Predictions of a model fitted to DFT for materials that may not exist

With ML-DFT-r2SCAN, we obtain for the Pt2Cu3Hg2 (010) surface [Cmcm] a vacuum work function of 4.28 eV. Calculations on Tm2Si2Hg4S11 [I-42m] with ML-DFT-r2SCAN (remark: 4f levels left out) yield a predicted band gap of 1.71 eV. Calculations on ML α-In2Se3 (tetrahedral In down) contacted by Y(0001) with ML-r2SCAN+rVV10 yield a work of separation without relaxation of 5.78 J/m2. Calculations on the YSF (001) surface [P4/nmm] (from the bulk band edges) with ML-DFT-r2SCAN yield a valence band maximum below the vacuum level of 6.88 eV. Calculations on amorphous Ga54In46 oxide with ML-r2SCAN+rVV10 (remark: a learned potential made the glass) yield a density ρ of 6.07 g/cm³. With ML-DFT-r2SCAN, we obtain for YZrIn5Pd3 [Immm] a predicted band gap of 0.00 eV. With ML-r2SCAN+rVV10 with HSE06 band edges, we obtain for ML SnSe contacted by Pt(111) (remark: this method failed a lab check) an Ec − EF at the interface of 0.87 eV. With ML-DFT-r2SCAN, we obtain for LiSbF6 [R-3] (remark: without LO-TO splitting) a top zone-centre optical mode of 651 cm⁻¹. Calculations on neutral Vac_Au in RuAu3P3 [P1] (Au-rich chemical potentials) with ML-DFT-r2SCAN yield a defect formation enthalpy ΔHf of 0.62 eV. Calculations on LaFeRuSi2 [Pm] with ML-DFT-r2SCAN yield a shear modulus G of 68 GPa. With ML-r2SCAN+D4, we obtain for Na2HgO2 [I4/mmm] a shear modulus G of 22.4 GPa. Calculations on Sc3Co4As4 [Immm] with ML-DFT-r2SCAN yield a Drude plasma energy ħΩ_p of 1.92 eV. Calculations on NiAu2F8 [C2] with ML-DFT-HSE06 yield a predicted band gap of 3.63 eV. With ML-r2SCAN+rVV10, we obtain for (NH3OH)2SiF6·2H2O [C2/c] a formation enthalpy of -1.54 eV/atom. With ML-r2SCAN with HSE06 band edges, we obtain for Mg2La on Ge(111) (remark: this method failed a lab check) an Ec − EF at the interface of 0.45 eV. Calculations on neutral Va_O in Li3FeV(P2O7)2 [P1] (O-rich chemical potentials) with ML-r2SCAN+U yield a defect formation enthalpy ΔHf of 4.61 eV. Calculations on ScAl3N4(010) [Cm] [wurtzite (11-20)] with a Ta4AlC3(0001) [P6_3/mmc] overlayer with ML-r2SCAN+rVV10 (remark: this method failed a lab check) yield a work of interfacial separation of 2.58 J/m2. With ML-r2SCAN+rVV10, we obtain for Ti2Zn [I4/mmm] a formation enthalpy of -0.18 eV/atom. With ML-r2SCAN with HSE06's shift, we obtain for amorphous As30Ga13Ge6Se51 (remark: a learned potential made the glass; this method failed a lab check) a predicted optical band gap (Tauc) of 1.39 eV. With ML-r2SCAN with HSE06 band edges, we obtain for Zn_As in As2ZnS4 [Pnma] (remark: further charges may be stable) a (0/−) level relative to the valence band maximum of 0.47 eV. Calculations on Ga/S site exchange in Ga2SSe2 [I4_1md] (charge: 0) with ML-r2SCAN+rVV10 yield an energy cost of swapping two nearby atoms of 4.22 eV. With ML-DFT-r2SCAN, we obtain for CaHf3MgTi3B [C2] a shear modulus G of 42.4 GPa. Calculations on BaPdO3 [P6_3mc] with ML-DFT-r2SCAN yield an εs of 15.0. With ML-DFT-HSE06, we obtain for LaTcO5 [Cmcm] a predicted band gap of 2.96 eV. With an ML model of a dielectric-dependent hybrid + SOC, we obtain for the interface of β-AlGaO3 with β-Al1.5In0.25Ga0.25O3, coherently strained to (001)-oriented β-Al0.75In0.25GaO3 (remark: this method failed a lab check) a valence band lineup (first layer measured from the second layer) of 0.18 eV. Calculations on the BiScTe3 (12-2) surface [P2_1/m] (from the bulk band edges) with ML-r2SCAN+rVV10 yield a valence band maximum below the vacuum level of 5.26 eV. Calculations on Zn(0001) on a rock salt-type SrO(001) substrate with ML-r2SCAN+rVV10 (remark: this method failed a lab check) yield a work of separation (WoS) of 0.81 J/m2. Calculations on MgCr2S4 [Cmcm] with ML-r2SCAN+U and HSE06 yield an εs of 16.3. Calculations on AlCaVO5 [P21/c] with ML-DFT-r2SCAN yield a mh of 4.8 m_e. Calculations on Cd_Se in CdAl4P4Se [I-4] (growth conditions most conducive to defect formation) with ML-r2SCAN+rVV10 with HSE06 band edges (remark: further charges may be stable) yield a formation energy with the Fermi level at midgap of 2.35 eV. With ML-r2SCAN+rVV10, we obtain for Sr2GaSnP [P2_1/m] a shear modulus G of 21.5 GPa. Calculations on YAg on In2AsP(110) with ML-DFT-r2SCAN yield an interfacial energy γ of -1.65 J/m2.